Task: estimate the ML-r2SCAN on a learned potential's paths result for diffusion of interstitial Ga in AuGaO₂ [I-4m2, #119] (ion charge: 2, path: the easiest).
Answer: migration barrier 0.71 eV

Task: estimate the ML-HSE06 on a learned potential's paths result for Va(O) migration in In₇GaO₁₂ [C2/c, #15] (ion charge: -2, path: the easiest).
Answer: migration barrier 0.95 eV

Q: What does ML-r2SCAN on a learned potential's paths give for Va(O) migration in Cu₂Zn₂O₃ [Pc, #7] (path: the easiest)?
A: The migration barrier is 0.86 eV.

Q: What does ML-r2SCAN on a learned potential's paths give for Va(O) migration in K₄La₂Al₂Br₂O₇ [Pnma, #62] (ion charge: -2, path: the easiest)?
A: The migration barrier is 0.56 eV.

Task: estimate the ML-HSE06 on a learned potential's paths result for diffusion of interstitial Cu in MgCu₂IrS₃O [P2₁/m, #11] (ion charge: 1, path: the easiest).
Answer: migration barrier 0.25 eV

Q: What does ML-r2SCAN on a learned potential's paths give for diffusion of interstitial Ir in IrSn [P6₃/mmc, #194] (path: the easiest)?
A: The migration barrier is 1.88 eV.

Q: What does ML-HSE06 on a learned potential's paths give for Va(Sr) migration in cubic Sr₂ZnMoO₆ (ion charge: 2, path: the easiest)?
A: The migration barrier is 2.84 eV.

Q: What does ML-r2SCAN on a learned potential's paths give for S migration by the vacancy mechanism in Mn6Cr9Te6S10O4 [C2/m] (path: the easiest)?
A: The migration barrier is 1.35 eV.

Task: estimate the ML-r2SCAN on a learned potential's paths result for Pd migration by the vacancy mechanism in C10H14O4Pd [P21/c] (charge: 3, path: the easiest).
Answer: migration barrier 1.71 eV

Task: estimate the ML-HSE06 on a learned potential's paths result for Ca migration by the vacancy mechanism in Ca2As2O7 [C2/m] (charge: 2, path: the easiest).
Answer: migration barrier 1.01 eV

Task: estimate the ML-r2SCAN on a learned potential's paths result for Va(Co) migration in β-Co (path: the easiest).
Answer: migration barrier 1.10 eV

Task: estimate the ML-r2SCAN on a learned potential's paths result for Va(Rh) migration in Nb₇Rh₆ [R-3m, #166] (path: the easiest).
Answer: migration barrier 1.83 eV

Q: What does ML-r2SCAN on a learned potential's paths give for diffusion of interstitial Ga in Mn₄GaAl₃ [Pmmm, #47] (path: the easiest)?
A: The migration barrier is 0.52 eV.

Task: estimate the ML-r2SCAN+rVV10 on a learned potential's paths result for diffusion of interstitial Al in Al₃GaAs₄ [P-43m, #215] (ion charge: 3, path: the easiest).
Answer: migration barrier 1.12 eV

Task: estimate the ML-r2SCAN on a learned potential's paths result for diffusion of interstitial Zr in Zr₂Be₁₇ [R-3m, #166] (path: the easiest).
Answer: migration barrier 1.50 eV

Task: estimate the ML-HSE06 on a learned potential's paths result for Va(O) migration in CaHfO₃ [Pnma, #62] (ion charge: -2, path: the easiest).
Answer: migration barrier 0.60 eV

Task: estimate the ML-HSE06 on a learned potential's paths result for diffusion of interstitial B in SiBO₃ [R3, #146] (ion charge: 3, path: the easiest).
Answer: migration barrier 0.94 eV

Task: estimate the ML-r2SCAN on a learned potential's paths result for Va(S) migration in Ho₄BS₃ [R-3m, #166] (path: the easiest).
Answer: migration barrier 2.93 eV

Q: What does ML-r2SCAN on a learned potential's paths give for Va(Sc) migration in Sc₅MgGe₂ [P-3m1, #164] (path: the easiest)?
A: The migration barrier is 0.72 eV.

Q: What does ML-r2SCAN on a learned potential's paths give for Va(Ca) migration in Ca₂Bi₂O₅ [P2₁/c, #14] (ion charge: 3, path: the easiest)?
A: The migration barrier is 1.17 eV.

Task: estimate the ML-r2SCAN+U+rVV10 on a learned potential's paths result for Va(Na) migration in Rb₂NaCrCl₆ [Immm, #71] (ion charge: 1, path: the easiest).
Answer: migration barrier 1.01 eV

Task: estimate the ML-HSE06 on a learned potential's paths result for Va(O) migration in NbSbO₄ [Cm, #8] (ion charge: -2, path: the easiest).
Answer: migration barrier 0.59 eV

Q: What does ML-r2SCAN+rVV10 on a learned potential's paths give for S migration by the interstitial mechanism in Y5BS4 [C2/m] (path: the easiest)?
A: The migration barrier is 1.10 eV.

Task: estimate the ML-r2SCAN on a learned potential's paths result for Va(Sn) migration in Li₂Sr₃Sn₅ [P1, #1] (path: the easiest).
Answer: migration barrier 0.73 eV